UB2N [#166] was studied in ML-r²SCAN, where its reflectivity for light of wavelength 550 nm equals 45.0 %.
Al2V3Mn [#166] was studied in ML-r²SCAN, where its reflectivity for light of wavelength 550 nm equals 56.2 %.
Within ML-r²SCAN, HfPdAlC [P-6m2] is found to have a reflectivity for light of wavelength 550 nm of 42.5 %.
Ba3Pd4Tl4 [#71] was studied in ML-r2SCAN+rVV10, where its reflectivity for light of wavelength 550 nm equals 49.0 %.
Within ML-r²SCAN, Y2Ta2Ru [#139] is found to have a reflectivity for light of wavelength 550 nm of 51.6 %.
RhPd4IrSb [#123] was studied in ML-r²SCAN, where its reflectivity for light of wavelength 550 nm equals 64.8 %.
Within ML-r²SCAN, YbAl [#221] is found to have a reflectivity for light of wavelength 550 nm of 55.9 %.
Within ML-r²SCAN, HfCu5Zn4 [#123] is found to have a reflectivity for light of wavelength 550 nm of 62.6 %.
LaZn4Al2 [Cmmm] was studied in ML-r²SCAN, where its reflectivity for light of wavelength 550 nm equals 64.3 %.
CaLaScZn5Pt10 [P4mm] was studied in ML-r²SCAN, where its reflectivity for light of wavelength 550 nm equals 57.8 %.
InNpSe4 [#10] was studied in ML-r2SCAN+rVV10, where its reflectivity for light of wavelength 550 nm equals 28.8 %.
Sc2GaB6 [P6/mmm] was studied in ML-r²SCAN, where its reflectivity for light of wavelength 550 nm equals 41.9 %.